Surrogate-model predictions

Task: estimate the ML-predicted HSE06 result for substitutional aluminum on the silicon sublattice paired with iodine in place of one nitrogen atom in beta-Si3N4.
Answer: binding energy of the pair in charge state -1 0.41 eV

Task: estimate the ML-HSE06 result for Re in place of one Sn atom beside Be on the Sn site in litharge-type SnO.
Answer: binding energy of the neutral pair 1.06 eV

Q: What does estimated HSE06 give for the N-on-O substitution in the first coordination shell of the O_i defect in orthorhombic Si2N2O?
A: The binding energy with pair and constituents neutral is 1.26 eV.

Task: estimate the ML-HSE06 result for Al substituting for O with a single W atom replacing Al as its nearest neighbour in theta-Al2O3.
Answer: binding energy with pair and constituents neutral 3.11 eV